Values estimated by a neural network for possibly hypothetical materials:

According to ML-r²SCAN+rVV10 shifted to the HSE06 gap, SrPb2I6 [R-3m, no. 166] has an energy at which direct absorption first reaches 10 per micrometre of 3.76 eV.
At the ML-r2SCAN meta-GGA level, Ba2Ti4C2O7 [Cm] shows a net magnetic moment μ of 0.000 μ_B/atom.
According to ML-r²SCAN+U+rVV10, K2Li2Mn3F10 [Cmc21, no. 36] has a saturation magnetization of 0.003 T.
According to ML-r2SCAN meta-GGA, ZrHfPt [Imma, no. 74] has an elastic stiffness constant C13 of 120 GPa.
According to ML-r2SCAN meta-GGA, Ag4CaCu5 [P4/mmm, no. 123] has a reflectance trough wavelength of 449 nm.
According to ML-r2SCAN meta-GGA, Sc2Al23Fe27Cu8 [P-6m2, no. 187] has a R at λ = 633 nm of 56.0 %.
At the ML-r²SCAN+rVV10 with HSE06 band edges level, a native molybdenum interstitial (Mo(i)) in MoTe2 [P63/mmc, no. 194] (growth conditions giving the lowest defect formation energy) (remark: further charges may be stable) shows an E_f(q = +2, EF = E_VBM) of 2.01 eV.
At the ML-r²SCAN+rVV10 level, LiMg3U2S6 [C2/m, no. 12] shows an average volume per atom of 19.6 A^3/atom.